Estimates, from a fitted model

# ML-estimated band gap [eV]; ML-estimated thermal conductivity κ [W/(cm K)]
BaCa(MoO4)2 [I41/a] | 4.5 0.031
NiInSb4S8 | 1.2 0.009
ScInO3 | 4.1 0.14
TlLiHfSe3 [Cmcm] | 1.3 0.0074
AgY2VO6 | 2.5 0.018
K3CaTeH3 | 3.4 0.019
ZnW0.7Mo0.3O4 | 3.3 0.023
Eu2HfCd6Se10 | 1.9 0.010
YCO3 | 5.6 0.038
Rb2Tm2As2S9 | 2.3 0.010
KTbTe4 | 0.9 0.011
Ge4TeP2 | 0.79 0.026
Si0.04Ge0.96 [P6_3/mmc] | 0.73 0.14
NaGeI3 [Pm-3m] | 1.8 0.0046
BiOBr0.1I0.9 | 1.7 0.009
Na3SBr | 3.5 0.021
K3Cu2InSe11 | 1.4 0.0073
Ba3V2(SO4)4 | 2.6 0.018
LaGd2YS6 | 2.0 0.012
CsLaS4Sn | 3.0 0.008
Ga0.14TePb0.86 | 0.40 0.010
Fe0.92Eu0.08H3 [Pm-3m] | 2.3 0.076
Sr3B2Sb4 | 1.0 0.023
Nd2Zr2Mo7O28 | 3.2 0.019